ML-r2SCAN predicts that GaRh5Ti4 in No. 123 has a lowest plasma frequency of 2.66 eV.
ML-r2SCAN predicts that W2Ir2S in No. 71 has a lowest plasma frequency of 2.35 eV.
ML-r2SCAN gives AlAuCuRh in No. 47 a lowest plasma frequency of 3.77 eV.
ML-r2SCAN gives Hf4BaSe8 in No. 166 a lowest plasma frequency of 0.61 eV.
ML-r2SCAN gives HfZr5Ru4 in P4/mmm a lowest plasma frequency of 2.70 eV.
ML-r2SCAN gives SnGaIr2 in No. 31 a lowest plasma frequency of 3.09 eV.
ML-r2SCAN predicts that Pd2ZnCa in No. 123 has a lowest plasma frequency of 4.84 eV.
ML-r²SCAN+rVV10 predicts that Bi3La10Te3 in No. 189 has a lowest plasma frequency of 1.82 eV.
ML-r2SCAN gives YZrMn4Ge4 in P4/mmm a lowest plasma frequency of 1.92 eV.
ML-r2SCAN predicts that Pt2LaAsN in No. 63 has a lowest plasma frequency of 2.95 eV.
ML-r2SCAN gives Ti4ScTe8 in No. 99 a lowest plasma frequency of 0.48 eV.
ML-r2SCAN gives GaNiO2 in No. 122 a lowest plasma frequency of 0.87 eV.
ML-r2SCAN gives CaCu3Al2 in Cmcm a lowest plasma frequency of 3.68 eV.
ML-r2SCAN gives Ni12VGe3 in No. 123 a lowest plasma frequency of 1.21 eV.
ML-r²SCAN+rVV10 gives Au3InPb2 in Cmcm a lowest plasma frequency of 5.20 eV.
ML-r2SCAN predicts that Sr29Al7Si12Ru21Au3 in No. 146 has a lowest plasma frequency of 0.88 eV.
ML-r2SCAN gives lanthanum platinum borocarbide in No. 139 a lowest plasma frequency of 4.73 eV.
ML-r2SCAN predicts that ZnAu2Ca2 in No. 12 has a lowest plasma frequency of 3.20 eV.
ML-r2SCAN gives NiAu5Si in No. 123 a lowest plasma frequency of 5.83 eV.
ML-r²SCAN+U gives Cr2GeO6 in No. 58 a lowest plasma frequency of 0.39 eV.
ML-r²SCAN+rVV10 predicts that Hg2Sc2BBr6 in No. 15 has a lowest plasma frequency of 0.04 eV.
ML-r²SCAN+rVV10 predicts that Ag2K8N in No. 12 has a lowest plasma frequency of 1.65 eV.
ML-r2SCAN predicts that Th2SiC in No. 122 has a lowest plasma frequency of 1.61 eV.
ML-r²SCAN+rVV10 predicts that Sn4Bi2Sb in R-3m has a lowest plasma frequency of 5.58 eV.